These calculated values have been blurred a little, so none is exact

At the approximate HSE06 level, substitutional Sn on the Hf site adjacent to C substituting for O in monoclinic HfO2 shows a binding energy of the neutral pair of 1.25 eV.